# Approximate values from a learned model for possibly hypothetical materials

We ran ML-r²SCAN+rVV10 on a monoclinic Y2GeO5 (20-1)/cubic TiIr3 (111) junction (remark: this method failed a lab check) and found that its work of interfacial separation is 1.97 J m-2.